compound; theory; remark; rigid work of separation [J/m²]
largely disordered ReTl/a-ZrO2; ML-DFT-r2SCAN; a learned potential made the glass; 0.6
crystalline MoBa/a-ZrO2, with 7 O/nm² at the interface; ML-DFT-r2SCAN; a learned potential made the glass; 2.8
Ta3Ag/a-ZrO2, with 4.5 O/nm² at the interface; ML-DFT-r2SCAN; a learned potential made the glass; 3.2
largely disordered La3Ru on amorphous HfO2 with 2 O/nm² between them; ML-DFT-r2SCAN; a learned potential made the glass; 3.7
Lu3Zr on amorphous HfO2; ML-DFT-r2SCAN; a learned potential made the glass; 4.1
Ga3Al/a-ZrO2; ML-DFT-r2SCAN; a learned potential made the glass; 1.4
crystalline MoRuN2/a-Al2O3; ML-DFT-r2SCAN; a learned potential made the glass; 1.6
crystalline Ti3HfC4/a-ZrO2; ML-DFT-r2SCAN; a learned potential made the glass; 2.0
crystalline CdW/a-HfSiO4; ML-DFT-r2SCAN; a learned potential made the glass; 1.1
Y3Sb on amorphous ZrO2; ML-DFT-r2SCAN; a learned potential made the glass; 3.9
CoTc on amorphous HfO2; ML-DFT-r2SCAN; a learned potential made the glass; 2.5
Ni3Ru/a-HfO2; ML-DFT-r2SCAN; a learned potential made the glass; 2.0
MoBe/a-SiO2; ML-DFT-r2SCAN; a learned potential made the glass; 1.9
PdV/a-HfO2; ML-DFT-r2SCAN; a learned potential made the glass; 2.2
crystalline MoTaN2/a-Al2O3, with 4.5 O/nm² at the interface; ML-DFT-r2SCAN; a learned potential made the glass; 3.7
Re3Lu/a-HfO2; ML-DFT-r2SCAN; a learned potential made the glass; 3.5
largely disordered SrW/a-ZrO2, with 2 O/nm² at the interface; ML-DFT-r2SCAN; a learned potential made the glass; 3.5
Tc3Pt on amorphous ZrO2 with 7 O/nm² between them; ML-DFT-r2SCAN; a learned potential made the glass; 2.6
Ba3Ti/a-SiO2; ML-DFT-r2SCAN; a learned potential made the glass; 3.0
HfSi3/a-HfO2, with 2 O/nm² at the interface; ML-DFT-r2SCAN; a learned potential made the glass; 2.8
Pt3Rh/a-ZrO2; ML-DFT-r2SCAN; a learned potential made the glass; 1.6
crystalline HfTiN2/a-ZrO2, with 2 O/nm² at the interface; ML-DFT-r2SCAN; a learned potential made the glass; 4.3
Ag3Sn/a-SiO2; ML-DFT-r2SCAN; a learned potential made the glass; 0.1
crystalline SiNi/a-HfSiO4; ML-DFT-r2SCAN; a learned potential made the glass; 0.8